Estimated by a model fitted to DFT

We ran surrogate DFT-HSE06 on I on the O site paired with Ag on the Si site in quartz (silicon dioxide) (P3_221) (remark: shallow levels aren't counted) and found that its (+1/0) donor level above the valence band is 2.16 eV. We ran ML-predicted DFT-HSE06 on an interstitial vanadium atom paired with Sn on the Cu site in cuprite (dicopper oxide) (remark: shallow levels aren't counted) and found that its (+2/+1) double donor level above the valence band is 0.46 eV. We ran estimated DFT-HSE06 on Mn on the Zr site paired with Ga on the Hf site in HfZrO4 (hafnium zirconate) (Pc) (compositionally ordered alloy) and found that its pairing energy (positive means attraction) for neutral pair from neutral constituents is 0.64 eV. When diffusion of the Te_O-Va_O complex in rock salt magnesia (Fm-3m) (q = +2) is calculated with ML-estimated DFT-HSE06, the migration barrier is 3.25 eV. We ran ML-predicted DFT-HSE06 on Y on the Sn site paired with Re on the Sn site in tetragonal stannous oxide and found that its pairing energy (positive means attraction) for (Re_Sn–Y_Sn)^{+2} formed from Re_Sn^{+1} + Y_Sn^{+1} is -0.03 eV. When Se on the Si site paired with Sc on the Si site in 4H-carborundum is calculated with ML-DFT-HSE06 (remark: shallow levels aren't counted), the donor ionization energy (+1/0) is 0.83 eV. We ran ML-estimated DFT-r2SCAN on Sn hopping between interstitial positions in zinc blende ZnTe (F-43m) (q = +4) and found that its migration barrier is 1.49 eV. We ran estimated DFT-HSE06 on a vacant O site paired with Mo on the Ga site in beta-gallia (C2/m) and found that its pairing energy (positive means attraction) for (Mo_Ga–Va_O)^{+4} formed from Mo_Ga^{+2} + Va_O^{+2} is -1.22 eV. We ran ML-DFT-HSE06 on Ti hopping between interstitial positions in β-trisilicon tetranitride (P6_3/m) (q = 0) and found that its migration barrier is 0.55 eV. We ran surrogate DFT-HSE06 on P on the Al site paired with La on the Al site in theta-aluminium oxide (C2/m) and found that its pairing energy (positive means attraction) for (La_Al–P_Al)^{-2} formed from La_Al^{0} + P_Al^{-2} is 0.76 eV. We ran ML-estimated DFT-HSE06 on an interstitial H atom paired with Ga on a lattice site in cubic diamond (carbon) and found that its pairing energy (positive means attraction) for neutral pair from neutral constituents is 3.13 eV. We ran estimated DFT-HSE06 on Ta on the Al site paired with Hf on the Al site in w-aluminium nitride and found that its pairing energy (positive means attraction) for Fermi energy at the valence band edge is -1.02 eV. When Lu on the Zr site paired with Cl on the O site in monoclinic zirconium oxide is calculated with ML-predicted DFT-HSE06 (remark: shallow levels aren't counted), the (+2/0) transition level above the valence band is 0.78 eV. When W on the Si site paired with Al on the Si site in sinoite (disilicon dinitride oxide) is calculated with ML-predicted DFT-HSE06 (remark: shallow levels aren't counted), the acceptor ionization energy (0/-1) is 3.7 eV. We ran estimated DFT-r2SCAN on Hf migration by the interstitial mechanism in Sc2O3 (Ia-3) (bixbyite, charge +4) and found that its migration barrier is 2.24 eV. When Ge on the Sr site paired with Fe on the Ti site in tetragonal strontium titanium oxide (I4/mcm) is calculated with surrogate DFT-HSE06 (remark: shallow levels aren't counted), the (+3/+2) triple donor level above the valence band is 0.77 eV.